TlPrO3 (Pnma) by ML-r2SCAN => electronic dielectric constant 5.63
La4Si4O13 (Pc) by ML-HSE06, on the structure from HSEsol => ion-clamped dielectric constant from the HSE06 hybrid functional 3.34
CdHgP4Si2 (I-4, #82) by ML-r2SCAN => electronic dielectric constant 10.8
Br28Cl4Cs8InTl7 (P212121, #19) by ML-r2SCAN => clamped-ion permittivity ε∞ computed with the r2SCAN functional 3.71
Ag2GaAlS4 (R3) by ML-r2SCAN and r2SCAN+rVV10 => electronic dielectric constant 5.63
rubidium cobalt iron fluoride (RbCoFeF6) (Cm, #8) by ML-r2SCAN+U and HSE06 => electronic dielectric constant 2.27
Cd2Fr2STe2 (C2/m, #12) by ML-r2SCAN and r2SCAN+rVV10 => electronic dielectric constant 5.19
OPd2Pt6S7Si8 (P1, #1) by ML-r2SCAN and r2SCAN+rVV10 => electronic dielectric constant 14.4
Se3Si3Sn2Tl3U (P-1, #2) by ML-r2SCAN => clamped-ion permittivity ε∞ computed with the r2SCAN functional 14.6
GePb3S5Sn (R3, #146) by ML-r2SCAN => electronic dielectric constant 13.6
PbFCl-type dysprosium oxychloride by ML-r2SCAN => clamped-ion permittivity ε∞ computed with the r2SCAN functional 3.96
magnesium cadmium selenide (MgCdSe2) (Pmn21, #31) by ML-r2SCAN and r2SCAN+rVV10 => electronic dielectric constant 5.17
rubidium tin arsenide (RbSn3As3) (Pnma, #62) by ML-r2SCAN => clamped-ion permittivity ε∞ computed with the r2SCAN functional 11.1
NbO2F (P4mm) by ML-HSE06 => electronic dielectric constant 3.41
ClO4Sr2V (Fddd, #70) by ML-HSE06 => electronic dielectric constant 3.02
La2NNaSe2 (P-3m1, #164) by ML-r2SCAN => clamped-ion permittivity ε∞ computed with the r2SCAN functional 6.41
LiN3Si2 (Cc, #9) by ML-r2SCAN => clamped-ion permittivity ε∞ computed with the r2SCAN functional 4.12
Br3EuLiPb3Se4 (P63, #173) by ML-r2SCAN => clamped-ion permittivity ε∞ computed with the r2SCAN functional 7.19
terbium cobalt oxide (Tb3CoO6) (Cmc21, #36) by ML-r2SCAN => electronic dielectric constant 4.59
bismuth indium tin oxide (BiInSnO6) (P42nm, #102) by ML-r2SCAN+U and HSE06 => electronic dielectric constant 4.70
zinc-blende boron antimonide by ML-HSE06, on the structure from r2SCAN+rVV10 => ion-clamped dielectric constant from the HSE06 hybrid functional 10.5
cesium sodium antimonide (Cs2NaSb) (R3m, #160) by ML-r2SCAN => clamped-ion permittivity ε∞ computed with the r2SCAN functional 6.09
Cd4Co6O12Se (I-43m, #217) by ML-HSE06 => electronic dielectric constant 4.32
sodium titanium zinc oxide (Na18TiZn5O16) (C2/c, #15) by ML-r2SCAN => clamped-ion permittivity ε∞ computed with the r2SCAN functional 2.97
barium lanthanum oxide (Ba2La2O5) (Cmcm, #63) by ML-r2SCAN => electronic dielectric constant 4.04
rhodium holmium selenide (RhHoSe) (P213, #198) by ML-r2SCAN => clamped-ion permittivity ε∞ computed with the r2SCAN functional 17.0
As2MgO7SiV (P-1, #2) by ML-r2SCAN and HSE06 => electronic dielectric constant 3.37
FeSeSi (P21/c, #14) by ML-HSE06 => electronic dielectric constant 16.5
Au2F18MgSb2Zr3 (Cmc21, #36) by ML-r2SCAN => clamped-ion permittivity ε∞ computed with the r2SCAN functional 3.05
AgAl2O2(PO4) (C2/c) by ML-r2SCAN => electronic dielectric constant 2.71
F18Ge2NNaOTi2 (P21, #4) by ML-HSE06 => electronic dielectric constant 2.07
thallium gallium titanium oxide (TlGaTi4O10) (I4/m, #87) by ML-HSE06 => electronic dielectric constant 4.74